Output of a DFT surrogate

ML-r2SCAN+rVV10 gives CoK₂F₁₂ (P1̄) (remark: without LO-TO splitting) a highest zone-center phonon of 761 cm⁻¹.
ML-DFT-HSE06 predicts that CaCdTaN₃ (Cc) (remark: without LO-TO splitting) has a highest zone-center phonon of 902 cm⁻¹.
ML-r2SCAN+U predicts that ScUF₆ (Fm3̄m) (remark: without LO-TO splitting) has a highest zone-center phonon of 574 cm⁻¹.
ML-DFT-r2SCAN gives Nb₅V₇O₃₀ (P2) (remark: without LO-TO splitting) a highest zone-center phonon of 1065 cm⁻¹.
ML-r2SCAN+rVV10 gives K4Ba2HfMg2I14 (Cmc21) (remark: without LO-TO splitting) a highest zone-center phonon of 231 cm⁻¹.
ML-r2SCAN+U gives NiWO₄ (nickel tungstate) (Cmcm) (remark: without LO-TO splitting) a highest zone-center phonon of 992 cm⁻¹.
ML-r2SCAN+U predicts that MnIn₄O₈ (C2/m) (remark: without LO-TO splitting) has a highest zone-center phonon of 692 cm⁻¹.
ML-r2SCAN+U gives TaZr₂FeO₆ (P1) (remark: without LO-TO splitting) a highest zone-center phonon of 691 cm⁻¹.